Estimates, from a fitted model

# ML-estimated bulk modulus B [GPa]
Mn3As | 78
SmDyAs | 71
BeZnIn2B2S8 | 56
Ta2SnN | 200
orthorhombic Hg0.9Cd0.1O (No. 62) | 53
Al0.8Ge6.3Si0.02Ta0.88 | 100
BaS0.98Te0.02 | 47
Dy3B5O12 | 190